At the ML-r2SCAN meta-GGA level, the H-terminated diamond(111)–YGa₂ interface shows an interface energy of 0.14 J/m².
According to ML-r2SCAN meta-GGA, the AlAs(110)–NbGa₃ interface has an interface energy of 1.28 J/m².
According to ML-r2SCAN meta-GGA, the GaN(0001)–YZn interface has an interface energy of 0.15 J/m².
At the ML-r2SCAN meta-GGA level, the GaN(0001)–Hf₂Si interface shows an interface energy of -1.29 J/m².
At the ML-r2SCAN meta-GGA level, the α-Ga₂O₃(0001)–LaTe interface shows an interface energy of -2.54 J/m².
At the ML-r2SCAN meta-GGA level, Zr5Si3 on c-BN(110) shows an interface energy of 3.21 J/m².
At the ML-r2SCAN meta-GGA level, the GaN(0001)–LaS interface shows an interface energy of 1.42 J/m².
At the ML-r2SCAN meta-GGA level, the GaP(001)–Y₃Ge₅ interface shows an interface energy of -0.07 J/m².
According to ML-r2SCAN meta-GGA, the diamond(111)–ZrPt₃ interface has an interface energy of 3.90 J/m².
At the ML-r2SCAN meta-GGA level, V3Pd on Ga2AsP(001) shows an interface energy of 0.37 J/m².
At the ML-r2SCAN meta-GGA level, the AlP(110)–Ta₂Ni interface shows an interface energy of 0.92 J/m².
According to ML-r2SCAN meta-GGA, the Si(110)–YAg interface, with Se segregated at the interface has an interface energy of -0.75 J/m².
According to ML-r2SCAN meta-GGA, the Si(110)–Mg₂Er interface, with Ga segregated at the interface has an interface energy of -0.20 J/m².
At the ML-r2SCAN meta-GGA level, the 4H-SiC(000-1)–In interface shows an interface energy of 1.56 J/m².
According to ML-r2SCAN meta-GGA, LaS on BP(110) has an interface energy of 1.43 J/m².
At the ML-r2SCAN meta-GGA level, the GaSb(110)–BaGe interface shows an interface energy of -0.37 J/m².
According to ML-r2SCAN meta-GGA, the Ga₂AsP(001)–Nb₃Ir interface has an interface energy of 0.78 J/m².
According to ML-r2SCAN meta-GGA, the GaAs(001)–MgPd interface has an interface energy of 0.73 J/m².
At the ML-r2SCAN meta-GGA level, the ZnSe(001)–Ta₃B₄ interface shows an interface energy of 1.65 J/m².
According to ML-r2SCAN meta-GGA, the BP(001)–ScPd₂Ga interface has an interface energy of 0.81 J/m².
At the ML-r2SCAN meta-GGA level, the AlSb(001)–TiCu interface shows an interface energy of 0.37 J/m².
At the ML-r2SCAN meta-GGA level, Ti5Si3 on GaP(110) shows an interface energy of 0.39 J/m².
According to ML-r2SCAN meta-GGA, the Si(001)–Pd₂As interface, with Al segregated at the interface has an interface energy of -0.11 J/m².
At the ML-r2SCAN meta-GGA level, the GaSb(110)–TaV₂ interface shows an interface energy of 0.55 J/m².
At the ML-r2SCAN meta-GGA level, the InAlP₂(110)–Ti interface shows an interface energy of -1.41 J/m².
According to ML-r2SCAN meta-GGA, the Ge(001)–Sc₂Sb interface has an interface energy of -0.29 J/m².
At the ML-r2SCAN meta-GGA level, the GaN(10-10)–ZrSi₂ interface shows an interface energy of 0.76 J/m².
According to ML-r2SCAN meta-GGA, Sc3CoC4 on AlP(001) has an interface energy of 0.06 J/m².
At the ML-r2SCAN meta-GGA level, the AlN(000-1)–Cu₃Se₂ interface shows an interface energy of 1.64 J/m².
At the ML-r2SCAN meta-GGA level, the α-Ga₂O₃(0001)–TaIr₃ interface shows an interface energy of 2.02 J/m².
At the ML-r2SCAN meta-GGA level, the 4H-SiC(000-1)–Zr₃Si₂ interface shows an interface energy of 1.80 J/m².
According to ML-r2SCAN meta-GGA, the AlN(0001)–ZrZn interface has an interface energy of 1.86 J/m².